Surrogate-model predictions

With estimated r2SCAN+rVV10, we obtain for a Na(110)/NbO(100) junction a separation work of 1.1 J/m².

With estimated r2SCAN+rVV10, we obtain for Nb(110) on Si-ended Mo5Si3(110) (W5Si3 structure) (remark: this method has passed no lab check, and failed one on pairs that react) an ideal work of separation (W_sep) of 4.2 J/m².

With estimated r2SCAN+rVV10, we obtain for Pm-3n V3Si(110) on P63/mmc MoSe2(0001) (remark: this method failed a lab check: work of separation) a separation work of 1.5 J/m².

Calculations on Fm-3m LaH2(110) on P63/mmc PdTe(10-10) with estimated r2SCAN+rVV10 yield a separation work of 2.2 J/m².

With estimated r2SCAN+rVV10, we obtain for CoAl(110)/CaMoO4(001) (scheelite structure) (remark: this method failed a lab check: a work of adhesion's change between two substrates) an ideal work of separation (W_sep) of 1.1 J/m².

Calculations on an YSi(001)/BaWO4(101) junction with estimated r2SCAN+rVV10 (remark: this method failed a lab check: work of separation) yield a separation work of 1 J/m².

Calculations on W(110)/B-terminated MgB2(10−14) (aluminium diboride structure) with estimated r2SCAN+rVV10 (remark: this method has passed no lab check, and failed one on pairs that react) yield an ideal work of separation (W_sep) of 3.5 J/m².

Calculations on a MgCl2(0001)/AgCuS(001) junction with estimated r2SCAN+rVV10 yield a separation work of 0.2 J/m².